Zr3Au3Zn2 (Cmcm) by ML-r2SCAN => predicted band-gap energy 0.00 eV
TiWO2(PO4)2 (P4/n) by ML-HSE06 => predicted band-gap energy 4.17 eV
CsHgTe (C2/m, #12) by ML-r2SCAN => modulus of elasticity in shear 6.3 GPa
Y4TeWO12 (P212121), (010) surface, from the bulk band edges by ML-r2SCAN => IP 7.02 eV
film of NaInS2(10-14) (R-3m) on HoTe(100) (Fm-3m) by ML-r²SCAN+rVV10 (remark: this method failed a lab check) => work per unit area to separate the interface into two free surfaces 0.88 J/m²
a-Y–Si–O–N (33.5 at.% Y, 8.9 at.% Si, 36.9 at.% O and 20.7 at.% N) by ML-r2SCAN (remark: a learned potential made the glass) => DC dielectric constant 18.4
AlP/Ge0.875Si0.125 heterojunction grown on InP(001) by ML-HSE06 with spin–orbit coupling (remark: this method failed a lab check) => conduction-band offset (second layer minus the first layer) 0.09 eV
(170)-oriented CaCo5Si3 surface (Cmcm, #63) by ML-r2SCAN => work function 3.94 eV
Y2Nb9Cu8Pb6O7 (Immm) by ML-HSE06 => predicted band-gap energy 0.00 eV
(001)-oriented La2MnCo2Ag8Rh2 surface (Pmmm, #47) by ML-r2SCAN => work function 3.92 eV
cadmium gallium telluride (I-4, #82) by ML-r2SCAN => bulk modulus B 30.0 GPa
Sr3AlZn4Ag6 (I4/mmm, #139) by ML-r2SCAN => ħω_p 4.70 eV
CoYZrAl amorphous alloy (atomic ratio Co:Y:Zr:Al = 66:18:9:7) by ML-r2SCAN (remark: a learned potential made the glass) => density (d) 6.93 g/cm³
Se2NOF5 (P-1, #2) by ML-r²SCAN+rVV10 => E_form -1.27 eV per atom
Ba13H11F6N4P (P21/m, #11) by ML-r²SCAN+rVV10 => CBM effective mass 1.45 m₀
Ag2CdSiTe4 (Pmn21), Ag migration by the vacancy mechanism, charge: 1, path: the easiest by ML-HSE06 on a learned potential's paths => migration barrier 0.56 eV
Pd3Ag13 (P4/mmm, #123) by ML-r²SCAN, quasi-harmonic to first order => r²SCAN orientation-averaged coefficient of linear thermal expansion at 300 K 17.6 10⁻⁶/K
yttria (Pnma, #62), nitrogen atom occupying an oxygen lattice site by ML-HSE06 (remark: further charges may be stable) => transition level ε(+1/0) measured from the VBM 1.83 eV
Pt4IrAu (P4/mmm, #123) by ML-r2SCAN => modulus of elasticity in shear 66 GPa
TiZr3C4 (Cmmm) by ML-r2SCAN => bulk modulus B 238 GPa
a-Hf–Sr–La–O (22.2 at.% Hf, 10.5 at.% Sr, 4.9 at.% La and 62.3 at.% O) by ML-r²SCAN+rVV10 (remark: a learned potential made the glass) => modulus of elasticity 99 GPa
Rb3CuO2F2 (Cmcm), Rb and Cu on each other's sites, charge: 0 by ML-r2SCAN => antisite pair formation energy (nearby sites) 3.50 eV
Ba2Mg3Ga2HgP6 (Cmc21) by ML-HSE06 with spin-orbit coupling => predicted band-gap energy 1.38 eV
Ca2ZnGeS4 (Pc, #7), Ca–Zn antisite pair, charge: 0 by ML-r2SCAN => antisite pair formation energy (nearby sites) 1.00 eV